{"compound": "Ti2CuAu", "space_group": "P4mm", "method": "ML-r²SCAN", "bulk over shear modulus": 2.2}
{"compound": "Ru5B2Sb", "space_group": "I4/mcm", "method": "ML-r²SCAN", "bulk over shear modulus": 2.3}
{"compound": "Ba2YZrO6", "space_group": "C2/m", "method": "ML-r²SCAN", "bulk over shear modulus": 2.2}
{"compound": "ScNi4Au", "space_group": "F-43m", "method": "ML-r²SCAN", "bulk over shear modulus": 2.1}
{"compound": "Sr6Zn3Ag2Sb7", "space_group": "P1", "method": "ML-r²SCAN", "bulk over shear modulus": 1.8}
{"compound": "CaCo2SiC", "space_group": "Cmcm", "method": "ML-r²SCAN", "bulk over shear modulus": 1.7}
{"compound": "CsAsTe2", "space_group": "C2/c", "method": "ML-r2SCAN+rVV10", "bulk over shear modulus": 2.3}
{"compound": "ZrPd2Te", "space_group": "Cmmm", "method": "ML-r²SCAN", "bulk over shear modulus": 3.1}
{"compound": "Au4HCl6", "space_group": "Pmn21", "method": "ML-r2SCAN+rVV10", "bulk over shear modulus": 3.2}
{"compound": "Zr3AlCo", "space_group": "Cmcm", "method": "ML-r²SCAN", "bulk over shear modulus": 2.1}
{"compound": "cupric telluride", "space_group": "Pmmn", "method": "ML-r2SCAN+rVV10", "bulk over shear modulus": 1.8}
{"compound": "Cs2K4Pa3Tl3Se12", "space_group": "Pbcm", "method": "ML-r2SCAN+rVV10", "bulk over shear modulus": 1.8}
{"compound": "ScCdFeIr", "space_group": "Pmma", "method": "ML-r²SCAN", "bulk over shear modulus": 2.4}
{"compound": "Mg2AsN3", "space_group": "Cmc21", "method": "ML-r²SCAN", "bulk over shear modulus": 1.8}
{"compound": "CaLaPd5Ge2", "space_group": "P4/mmm", "method": "ML-r²SCAN", "bulk over shear modulus": 3.3}
{"compound": "NiMnF5", "space_group": "P-1", "method": "ML-r2SCAN+U", "bulk over shear modulus": 1.9}
{"compound": "Ca4Au", "space_group": "Pm-3m", "method": "ML-r²SCAN", "bulk over shear modulus": 2.2}
{"compound": "BaZn3Cr5Pd2Rh6", "space_group": "Immm", "method": "ML-r²SCAN", "bulk over shear modulus": 2.2}
{"compound": "Ti4SnP7", "space_group": "C2/m", "method": "ML-r²SCAN", "bulk over shear modulus": 1.5}
{"compound": "HTeS3", "space_group": "P4122", "method": "ML-r2SCAN+rVV10", "bulk over shear modulus": 2.0}
{"compound": "CsZn2RuPt10", "space_group": "P4/mmm", "method": "ML-r²SCAN", "bulk over shear modulus": 2.4}
{"compound": "BaSrSb2", "space_group": "P-62m", "method": "ML-r2SCAN+rVV10", "bulk over shear modulus": 1.9}
{"compound": "La3RhAg2Ga3", "space_group": "P-62m", "method": "ML-r²SCAN", "bulk over shear modulus": 3.2}
{"compound": "LiMgAs", "space_group": "F-43m", "method": "ML-r²SCAN", "bulk over shear modulus": 1.21}
{"compound": "Rh8Ga", "space_group": "I4/mmm", "method": "ML-r²SCAN", "bulk over shear modulus": 2.2}
{"compound": "ScAl(BO3)2", "space_group": "Cmce", "method": "ML-r²SCAN", "bulk over shear modulus": 1.8}
{"compound": "YCu8Cd3", "space_group": "R3m", "method": "ML-r²SCAN", "bulk over shear modulus": 2.8}
{"compound": "SrPd3Sn5", "space_group": "Cmcm", "method": "ML-r²SCAN", "bulk over shear modulus": 3.3}
{"compound": "Ca2PdPt3Sc4", "space_group": "P-4m2", "method": "ML-r²SCAN", "bulk over shear modulus": 4.0}
{"compound": "Mn4Ga6Si3GeN6", "space_group": "P4/mmm", "method": "ML-r²SCAN", "bulk over shear modulus": 1.7}
{"compound": "dicesium selenide", "space_group": "I4cm", "method": "ML-r2SCAN+rVV10", "bulk over shear modulus": 2.6}
{"compound": "Sr6CoRh2Pd", "space_group": "R3", "method": "ML-r²SCAN", "bulk over shear modulus": 2.3}